ML-HSE06 gives Ba<sub>2</sub>Zn<sub>8</sub>HgGeSe<sub>11</sub> (R3c) an ion-clamped dielectric constant of 6.65. ML-r2SCAN+rVV10 gives La<sub>6</sub>ZnSb<sub>2</sub> (P-62m) a bare plasma frequency ω<sub>pl</sub> of 1.68 eV.